Machine-learning estimates, not calculations

Within surrogate r²SCAN+rVV10, Fm-3m Co2FeSi(100) on Pmmn Cu3Sn(021) is found to have an interface separation energy of 2.99 J m⁻². Within surrogate r²SCAN+rVV10, a ZrRu(100) (Pm-3m)/LaSb(100) (Fm-3m) stack is found to have an interface separation energy of 3.24 J m⁻². Within surrogate r²SCAN+rVV10, tetragonal WO3(001)/rhombohedral BaSnF6(10-10) is found to have an interface separation energy of 0.33 J m⁻². a Tb(10-11) (P6$_{3}$/mmc)/Lu$_{2}$Si$_{2}$O$_{7}$(010) (C2/m) stack was studied in surrogate r²SCAN+rVV10 (remark: this method failed a lab check: work of separation), where its interface separation energy equals 1.66 J m⁻². Within surrogate r²SCAN+rVV10, an InGaAs$_{2}$(100) (P-4m2) [zincblende (110)]/CuI(110) (F-43m) stack is found to have an interface separation energy of 0.9 J m⁻². a NbIr$_{3}$(110) (Pm-3m)/LiI(100) (Fm-3m) stack was studied in surrogate r²SCAN+rVV10 (remark: this method failed a lab check: work of separation), where its interface separation energy equals 1.28 J m⁻². an In(110) (I4/mmm)/CaHBr(001) (P4/nmm) stack was studied in surrogate r²SCAN+rVV10 (remark: this method failed a lab check: work of separation), where its interface separation energy equals 0.22 J m⁻². a CuScS$_{2}$(11-20) (P3m1)/SrZrO$_{3}$(110) (Pm-3m) stack was studied in surrogate r²SCAN+rVV10, where its interface separation energy equals 1.24 J m⁻². Within surrogate r²SCAN+rVV10, P63/mmc Ru(10-10) on P6/mmm NbAu2(11-20) is found to have an interface separation energy of 4.85 J m⁻². Within surrogate r²SCAN+rVV10, a PtSn(10-10) (P6$_{3}$/mmc)/TaC(100) (Fm-3m) stack is found to have an interface separation energy of 1.26 J m⁻². a Hf$_{5}$Te$_{4}$(110) (I4/m)/La$_{3}$TaO$_{7}$(100) (Cmcm) stack was studied in surrogate r²SCAN+rVV10 (remark: this method failed a lab check: work of separation), where its interface separation energy equals 1.25 J m⁻². Within surrogate r²SCAN+rVV10, a CoPt(001) (P4/mmm)/PaAs(100) (Fm-3m) stack is found to have an interface separation energy of 4.51 J m⁻². Pnma GeSe(100) on Fm-3m PbSe(111) was studied in surrogate r²SCAN+rVV10, where its interface separation energy equals 0.37 J m⁻². a TaN(10-10) (P-6m2)/ZnSe(110) (F-43m) stack was studied in surrogate r²SCAN+rVV10 (remark: this method failed a lab check: work of separation), where its interface separation energy equals 0.42 J m⁻². Within surrogate r²SCAN+rVV10, an IrSi(101) (Pnma)/Pt(111) (Fm-3m) stack is found to have an interface separation energy of 4.08 J m⁻². Within surrogate r²SCAN+rVV10, I222 Ag2BaSnS4(001) on Cmmm CdUO4(010) is found to have an interface separation energy of 0.48 J m⁻². P21/m Nb2Se3(10-1) on Cmcm Sr2Ta2O7(010) was studied in surrogate r²SCAN+rVV10 (remark: this method failed a lab check: work of separation), where its interface separation energy equals 0.34 J m⁻². Within surrogate r²SCAN+rVV10, a Ta$_{2}$Si(112) (I4/mcm)/AlSb(111)A (F-43m) stack (remark: this method failed a lab check: work of separation) is found to have an interface separation energy of 2.74 J m⁻². Within surrogate r²SCAN+rVV10, a PdCoO$_{2}$(0001) (R-3m)/ZrSi$_{2}$(001) (Cmcm) stack is found to have an interface separation energy of 5.09 J m⁻². a BeO(11-20) (P6$_{3}$mc)/Na$_{2}$Se(110) (Fm-3m) stack was studied in surrogate r²SCAN+rVV10, where its interface separation energy equals 0.36 J m⁻². Within surrogate r²SCAN+rVV10, a LaH$_{2}$(111) (Fm-3m)/RhSi(100) (P2$_{1}$3) stack is found to have an interface separation energy of 2.33 J m⁻². Within surrogate r²SCAN+rVV10, a Fe$_{2}$B(211) (I4/mcm)/YSi$_{2}$(103) (I4$_{1}$/amd) stack is found to have an interface separation energy of 2.9 J m⁻². an Au(111) (Fm-3m)/Cr(110) (Im-3m) stack was studied in surrogate r²SCAN+rVV10, where its interface separation energy equals 3.56 J m⁻². Pa-3 PdAs2(100) on Pnnm PtGe2(110) was studied in surrogate r²SCAN+rVV10, where its interface separation energy equals 1.45 J m⁻². a LuS(100) (Fm-3m)/Ba$_{2}$ZrO$_{4}$(001) (I4/mmm) stack was studied in surrogate r²SCAN+rVV10 (remark: this method failed a lab check: work of separation), where its interface separation energy equals 0.64 J m⁻². Within surrogate r²SCAN+rVV10, a RuO$_{2}$(100) (P4$_{2}$/mnm)/Ag$_{2}$F(01-11) (P-3m1) stack is found to have an interface separation energy of 1.33 J m⁻². an AlB$_{2}$(10-11) (P6/mmm)/PdGe(111) (Pnma) stack was studied in surrogate r²SCAN+rVV10, where its interface separation energy equals 2.18 J m⁻². Within surrogate r²SCAN+rVV10, a Mo$_{3}$Al$_{2}$C(110) (P4$_{1}$32)/CdCl$_{2}$(0001) (R-3m) stack (remark: this method failed a lab check: work of separation) is found to have an interface separation energy of 0.44 J m⁻². Within surrogate r²SCAN+rVV10, I41/amd ScVO4(101) on Pm-3m BaZrO3(100) is found to have an interface separation energy of 1.32 J m⁻². P63/mmc Ru(10-10) on Cmcm TaB(010) was studied in surrogate r²SCAN+rVV10, where its interface separation energy equals 6.05 J m⁻². Within surrogate r²SCAN+rVV10, a ZnCr$_{2}$O$_{4}$(100) (Fd-3m)/MgRh$_{2}$O$_{4}$(100) (Fd-3m) stack is found to have an interface separation energy of 5.19 J m⁻². a NbIr(101) (P4/mmm)/BaSb$_{2}$O$_{6}$(11-20) (P-31m) stack was studied in surrogate r²SCAN+rVV10 (remark: this method failed a lab check: work of separation), where its interface separation energy equals 2.81 J m⁻².